Approximate values from a learned model for known or invented materials.

[ML-r²SCAN with HSE06's shift] a-Si₀.₆₂N₀.₃₈ (1.892 g/cm3) (remark: a learned potential made the glass; this method failed a lab check): refractive index at 633 nm = 2.69
[ML-r²SCAN+rVV10] C₁₆H₁₆N₂O₂S₂ [C2/c]: electron DOS effective mass = 5.6 m0
[ML-r2SCAN] CrRu₃Mn [P-1]: spin polarization ratio at the Fermi level = 7 %
[ML-r2SCAN] BaClF₅ [I4/mcm]: spacing of the two lowest CBs = 0.10 eV
[ML-r²SCAN with HSE06's shift] a-Te₀.₆₇B₀.₃₃OxNy (N/(N+O) = 0.5) (remark: a learned potential made the glass; this method failed a lab check): refractive index at 633 nm = 2.242
[ML-r²SCAN+rVV10] Rb₃VTe₂Se₂ [Fmm2]: ρ = 4.01 g/cc
[ML-HSE06] ZnMnSiO₄ [P-1]: electronic polarisability = 8.0 Å³ per formula unit
[ML-r2SCAN] Ba6Li2Mg3Ag9As14 [P3m1]: bulk modulus = 57 GPa
[ML-HSE06] Na₃Ga₃Sb₄ [I-43d]: estimated energy gap including spin-orbit interaction = 0.45 eV
[ML-r2SCAN] LiCaMgGeN₃ [C2/m]: largest ω_LO among the polar modes = 827 cm⁻¹
[ML-r²SCAN+rVV10] film of orthorhombic BaI₂ (001) on cubic InP (110): interface dipole potential = -0.79 eV
[ML-r2SCAN] InCrO₃ [P6₃/mmc], (10-12) facet: estimated E_g,surf = 0.94 eV